Estimates, from a fitted model

For each compound: ML-estimated bandgap [eV]; ML-estimated Young's modulus [gigapascals]
Rb3Sr6Bi3Se5S7, 1.54 57
Na0.2Cs0.8MnAs, 0.98 41.3
KGeAuSe3, 1.90 24.5
ZnBi2Se4, 0.79 46.1
CdTeSb0.0094Sm0.0006, 1.50 36.9
CaZrO0.4S2.6, 2.37 97
NaAsPbS4, 2.06 27.2
AlSe3, 1.73 28.4
SrZnGeS4, 3.44 57
K2AgBiCl1.98I4.02, 2.08 20.3
NaBi3S5, 0.92 48.4
Pb0.9Eu0.1Se, 0.43 66
Li0.09Ag0.91GaSe2, 1.84 47.0
C5Cl3O12S2Tm, 4.84 20.3
Na3ZnNO3Cl4, 3.99 23.6
Ti0.9Te0.1SnO3, 1.68 64
Al0.1Ga0.9N, 3.55 276
SrBeZrSe4 (Ama2), 1.90 58
Y3Ga0.75Al0.25S6, 2.90 83
Ba0.1Pb0.9F2, 5.54 56
LiSc2CrSe5, 0.85 75
CsZnCl3, 6.40 17.7
CuNi(CAs)4, 1.72 27.4
Rb4CdBi2Cl12, 3.14 23.2